Estimated by a model fitted to DFT

Crystal  Theory  Remark  Separation work [J/m^2]
F-43m GaP(100) on R-3 La4Ti3O12(10-14)  ML-predicted r²SCAN+rVV10  -  1.3
Pm-3m TiTc(100) grown on I4/mmm La₂BiO₂(103)  ML-predicted r²SCAN+rVV10  -  2.1
Immm Nb3B4(001) on Fm-3m MgO(100)  ML-predicted r²SCAN+rVV10  this method failed a lab check: work of separation  0.6
P2₁3 CoSi(110) grown on P4/mmm PdHg(101)  ML-predicted r²SCAN+rVV10  -  2.3
Fdd2 PtF₄(110) grown on P-3m1 SnSe₂(0001)  ML-predicted r²SCAN+rVV10  -  0.3
P6₃/m Nb₃Se₄(10-10) grown on I4/mmm MoSi₂(101)  ML-predicted r²SCAN+rVV10  -  1.6
F-43m ZnS(110) grown on P6₃/mmc CuScO₂(11-22)  ML-predicted r²SCAN+rVV10  -  1
P4₂/mnm GeO₂(100) grown on P4/nmm BaHfN₂(001)  ML-predicted r²SCAN+rVV10  -  0.9
P-62m Pt₂Ge(11-21) grown on P4/mmm TiAl(101)  ML-predicted r²SCAN+rVV10  -  4
I4/mmm In(110) grown on Fm-3m CaSe(100)  ML-predicted r²SCAN+rVV10  this method failed a lab check: work of separation  0.4
Pnma Ir₂Si(100) grown on Fm-3m NaCl(100)  ML-predicted r²SCAN+rVV10  this method failed a lab check: work of separation  0.7
R-3m NaInSe₂(10-14) grown on Cmc2₁ Ag₅SbS₄(010)  ML-predicted r²SCAN+rVV10  -  0.5